Values estimated by a neural network for materials that may not exist (not calculations)

[ML-HSE06] amorphous Al21.6Si16.3O55.8N6.2 (remark: a learned potential made the glass): predicted energy gap including band tails = 4.78 eV